{"formula": "Mg16GaAu12", "sg": "R3m, No. 160", "xc": "ML-DFT (r2SCAN)", "resistivity times mean free path along worst axis [×10⁻¹⁶ Ω m²]": 21.3}